Estimated by a model fitted to DFT

{"compound": "LuMg (111)/LaRh2 (111) stack", "method": "ML-estimated r2SCAN+rVV10", "work of separation [J/m²]": 3.5}
{"compound": "TiH2 (112)/TiO (20-1) stack", "method": "ML-estimated r2SCAN+rVV10", "work of separation [J/m²]": 2.6}